Approximate values from a learned model for real and hypothetical materials:

crystal	space group	case	theory	E_form [eV]
Al5Rh2	P63/mmc, #194	neutral Rh vacancy (VRh), in the rhodium-rich limit	ML-DFT-r2SCAN	3.14
Al5ScLu2O12	I41/acd, #142	neutral O vacancy (VO), in the oxygen-rich limit	ML-DFT-r2SCAN	6.87
Pd3Ag2Y	P6/mmm, #191	neutral Pd vacancy (VPd), in the palladium-rich limit	ML-DFT-r2SCAN	1.18
ZnAlGeN3	Pnnm	neutral N vacancy, N-rich	ML-DFT-r2SCAN	3.53
Fe2TiSb	Fm-3m	neutral Ti vacancy, Ti-rich	ML-DFT-r2SCAN	1.58
V4SiC3	P63/mmc, #194	neutral Si vacancy (Vac_Si), in the silicon-rich limit	ML-DFT-r2SCAN	0.48
CaSb2O6	C2/m, #12	neutral O vacancy (VO), in the oxygen-rich limit	ML-DFT-r2SCAN	3.72
Al2CuGe2O7F2	Pnma, #62	neutral Cu vacancy (VCu), in the copper-rich limit	ML-DFT-r2SCAN	4.39
Sc13Mn2	P-1, #2	neutral Mn vacancy (VMn), in the manganese-rich limit	ML-DFT-r2SCAN	1.30
Ag3NSeO3	R3c	neutral N vacancy, N-rich	ML-DFT-r2SCAN	0.18
La3CeO4Cl4	P212121	neutral O vacancy, O-rich	ML-r²SCAN+U	6.29
Li3LaN2	Ia-3	neutral N vacancy, N-rich	ML-DFT-r2SCAN	3.35
GeBPO5	Pmmn, #59	neutral O vacancy (VO), in the oxygen-rich limit	ML-DFT-r2SCAN	4.25
Li4Ge	I4/m, #87	neutral Ge vacancy (VGe), in the germanium-rich limit	ML-DFT-r2SCAN	2.48
Be3CdS4	P-4m2, #115	neutral S vacancy (VS), in the sulfur-rich limit	ML-r²SCAN+rVV10	2.66
Al3Ga2O8	C2/m, #12	neutral O vacancy (VO), in the oxygen-rich limit	ML-DFT-PBEsol	-0.22
TaHfN	C2/m, #12	neutral Hf vacancy (VHf), in the hafnium-rich limit	ML-DFT-r2SCAN	3.78
AlGaNi2O4	P-3m1, #164	neutral Ni vacancy (VNi), in the nickel-rich limit	ML-DFT-r2SCAN	0.16
Nb2Zr3C5	R-3m, #166	neutral Zr vacancy (VZr), in the zirconium-rich limit	ML-DFT-r2SCAN	6.31
Ta2CaO5	Cmcm, #63	neutral Ca vacancy (VCa), in the calcium-rich limit	ML-r²SCAN+U	2.37
RhCu2Se4	P2/m, #10	neutral Rh vacancy (VRh), in the rhodium-rich limit	ML-DFT-r2SCAN	2.32
Hf2La3N4	P-3m1, #164	neutral N vacancy (VN), in the nitrogen-rich limit	ML-DFT-r2SCAN	4.01
NiIrO4	P21/c	neutral O vacancy, O-rich	ML-DFT-r2SCAN	2.28
Cs3Ge8Bi	Imm2, #44	neutral Cs vacancy (VCs), in the cesium-rich limit	ML-DFT-r2SCAN	2.31
Ir3Co	P63/mmc, #194	neutral Ir vacancy (VIr), in the iridium-rich limit	ML-DFT-r2SCAN	1.52
In2AgSbSe2	I-4m2, #119	neutral Ag vacancy (VAg), in the silver-rich limit	ML-r²SCAN+rVV10	0.43
Mn2CeGeN	Cmcm, #63	neutral Mn vacancy (VMn), in the manganese-rich limit	ML-DFT-r2SCAN	1.34
MnYBa2O6	Fm-3m, #225	neutral Mn vacancy (VMn), in the manganese-rich limit	ML-r²SCAN+U	9.12
Be2CdI5	C2/m, #12	neutral Cd vacancy (VCd), in the cadmium-rich limit	ML-r²SCAN+rVV10	1.12
HgAg2SiTeS3	Cm, #8	neutral Ag vacancy (VAg), in the silver-rich limit	ML-DFT-r2SCAN	0.39
GaGd6Te5	C2/m, #12	neutral Ga vacancy (VGa), in the gallium-rich limit	ML-r²SCANh	2.55
Al2TeAg2	I4/mmm, #139	neutral Ag vacancy (VAg), in the silver-rich limit	ML-DFT-r2SCAN	0.19